ML estimates for materials that may not exist:

Crystal & Space group & System & Functional & Result \\
\hline
(0001)-oriented MgHf4CS4 surface & No. 166 & - & ML-RPBE & adsorption energy of N by RPBE -0.11 eV \\
SnVO2 & P-3 & (0001) surface & an ML model of the study of adsorption in HSE06+D4 (starting from r²SCAN's structures) & adsorption energy of O by HSE06+D4 1.10 eV \\
(0001)-oriented Au5Zn surface & No. 164 & - & ML-RPBE & adsorption energy of CO by RPBE -0.01 eV \\
(100)-oriented Ca2FeO4 surface & No. 227 & - & ML-r²SCAN & adsorption energy of C by r2SCAN 3.33 eV \\